We used a machine-learned model to estimate what the named method would give for every value below; these are not calculations or measurements. Some random noise has been added.

For the complex formed when the Cl interstitial joins the PV complex in diamond-cubic Ge (Fd-3m) (remark: all defects neutral), we find the ML-estimated HSE06 interstitial trapping energy to be 2.7 eV.
The ML-estimated HSE06 E_bind for neutral defects (isolated defects minus complex) for the zirconium–vacancy pair in elemental silicon is about 3.32 eV.
ML-estimated HSE06 | the P(Ge)-W(Ge) associate in germanium | binding energy for neutral pair from neutral constituents (> 0 is attractive) | 1.8 eV
The ML-estimated HSE06 data give the total association energy (energy released when the vacancy and all dopants come together, all species neutral) for a vacancy decorated with four Bi on adjacent substitutional sites in diamond-cubic germanium (Fd-3m, no. 227) as 6.5 eV.
For the capture energy (drop in energy on adding one neutral interstitial to the neutral cluster) of the vanadium interstitial bound to a cluster of three Sn substituted next to a vacancy in diamond cubic silicon (Fd-3m), ML-estimated HSE06 yields about 2.0 eV.
Within ML-estimated HSE06, the pair binding energy for neutral pair from neutral constituents (positive = bound) for Cu on the Ge site next to a Pt interstitial in zinc blende Si0.5Ge0.5 (F-43m, No. 216, ordered alloy structure) comes to about 1.7 eV.
If you need the interstitial-to-cluster binding energy for a single Na interstitial added to the P3V complex in Si (remark: all defects neutral), ML-estimated HSE06 gives 3.1 eV.
Going by ML-estimated HSE06, the total binding energy for a monovacancy with two C and two N substituted in its first shell in α-Ge (remark: all defects neutral) should be 4.1 eV.
For the binding energy (positive if they attract) (between neutral defects) of N at an interstitial site adjacent to C at an interstitial site in α-germanium, ML-estimated HSE06 yields 2.8 eV.
In ML-estimated HSE06, the binding energy (positive if they attract) (between neutral defects) associated with the phosphorus–lithium complex (P(Si)–Li(i)) in Si is about 0.54 eV.
Density functional theory with ML-estimated HSE06 puts the binding energy (neutral defects, positive = bound) for a substitutional Sc impurity at the Si site paired with a substitutional C impurity at the Si site (Sc(Si)–C(Si)) in zinc-blende Si₀.₅Ge₀.₅ (an ordered alloy) at 0.3 eV.
Method: ML-estimated HSE06; property: E_b (neutral defects, energy cost of separating the pair); structure: Mg on Si's site next to Sc on Si's site in zinc-blende SiGe (F-43m, an ordered alloy); value: about 0.3 eV.
ML-estimated HSE06 puts the binding energy E<sub>b</sub> (positive if bound) for neutral pair from neutral constituents for the Fe<sub>i</sub>–Li<sub>Ge</sub> center in Ge at 2.2 eV.
With ML-estimated HSE06, the pair binding energy for neutral defects (energy released on pairing) for F on Ge's site next to interstitial Mn in zinc-blende SiGe (F-43m, an ordered alloy) is 2.6 eV.
Using ML-estimated HSE06, we find that the neutral-interstitial binding energy for the complex formed when the Zr interstitial joins a complex of one vacancy and four Sb on adjoining lattice sites in Si is 1.4 eV.
Modelling a Mn–Au defect pair (MnGe–AuGe) in zinc-blende Si₀.₅Ge₀.₅ (an ordered alloy) with ML-estimated HSE06, one finds that the binding energy (positive if they attract) (between neutral defects) is about 0.7 eV.
With the ML-estimated HSE06 functional, the binding energy (positive if they attract) (between neutral defects) for an aluminum–bromine defect pair (Al<sub>Si</sub>–Br<sub>Ge</sub>) in zinc-blende Si<sub>0.5</sub>Ge<sub>0.5</sub> (F-43m, No. 216, long-range-ordered alloy) works out to 2.12 eV.
